Compound  Space group  Case  Functional  Remark  Result
Mg4Ba2SbAs3  P-3m1, #164  -  ML-r²SCAN+rVV10  -  compression modulus 48 GPa
barium palladium sulfide (BaPdS)  P63/mmc, #194  (20-21) facet, from the bulk band edges  ML-HSE  -  ionisation energy 3.0 eV
Ca2Si3O8  C2/m  -  ML-r²SCAN  -  κL (avg., isotopically pure, 300 K, r2SCAN-BTE) 7 W/mK
iridium (100)/1L-phosphorene junction  -  -  ML-r²SCAN+rVV10  -  unrelaxed work of separation W_sep 4.6 J m⁻²
Y-Ni-Pt compound Y6Ni2Pt  Immm, #71  -  ML-r²SCAN  -  modulus of rigidity (G) 23 GPa
SrCsSbO3  P3, #143  -  ML-r²SCAN  without LO-TO splitting  top zone-centre optical mode 699 cm^-1
O-terminated diamond (001) covered by ScRh3  -  -  ML-r²SCAN with HSE06 band edges  this method failed a lab check  φBn 3.6 eV
orthorhombic tungsten diphosphide (111) on a body-centered cubic sodium (111) substrate  -  -  ML-r²SCAN+rVV10  this method failed a lab check  work of separation per unit area 1.4 J m⁻²
AgTiAlSe4  P4122  -  ML-r²SCAN  -  ωp 0.3 eV
rubidium lead bismuth oxide (RbPbBiO3)  P21/m, #11  -  ML-r²SCAN  without LO-TO splitting  top zone-centre optical mode 559 cm^-1
Au impurity in Cu at T = 500 K  -  -  ML-r²SCAN  -  Gibbs energy of GB segregation -0.3 eV
amorphous As74Al26 oxynitride with 37% N  -  -  ML-r²SCAN  a learned potential made the glass  ΔEf -1.6 eV per atom
CaZrO3/CaHfO3 on BaTiO3(001)  -  -  an ML model of a dielectric-dependent hybrid + spin-orbit coupling  this method failed a lab check  valence-band offset (first layer minus the second layer) -0.1 eV
TaBr2F2  Immm  -  ML-r²SCAN  -  ΔHf -2.2 eV per atom
Ni9Mg3Ca4B5C16  P6/mmm, #191  (11-20) facet  an ML model of the study of adsorption in HSE06+D4 (starting from r²SCAN's structures)  -  HSE06+D4 adsorption energy of oxygen -1.5 eV
calcium zirconate/4H-SiC stack  -  -  ML-r²SCAN with hybrid band edges  a learned potential made the glass; this method failed a lab check  conduction band discontinuity (insulator relative to the semiconductor) 0.1 eV
lanthanum iridium bromide (La4Ir2Br)  R-3m, #166  diffusion of interstitial La, path: the easiest  ML-r²SCAN+rVV10 on a learned potential's paths  -  migration energy 0.7 eV
cubic nickel monoaluminide (111)/orthorhombic potassium aurate (010) contact  -  -  ML-r²SCAN+rVV10 with HSE06 band edges  this method failed a lab check  φBn 1.3 eV
Cr  Im-3m, #229  isolated Nb impurity  ML-r²SCAN  -  heat of solution with respect to the pure elemental solute 0.8 eV
zinc sulfide (110) covered by dinickel boride  -  -  ML-r²SCAN  -  interfacial energy per unit area (γ_int) 1.7 J m⁻²
BaTiAl2Se6  Pm, #6  -  ML-r²SCAN  -  κL (avg., isotopically pure, 300 K, r2SCAN-BTE) 0.7 W/mK
MgLa2GeO6  R-3, #148  Zr at the La position (Zr_La)  ML-HSE  further charges may be stable  trap level Et − Ev (0/+) 5.0 eV
IrMoFeTiTa4  I-4c2, #120  -  ML-r²SCAN  -  ωp 3.6 eV
Zn-Ti-Y compound Zn3Ti2Y4  P-3m1, #164  (10-12) facet  an ML model of the study of adsorption in HSE06 (starting from r²SCAN's structures)  -  ΔE_ads(OH) at the HSE06 level -2.7 eV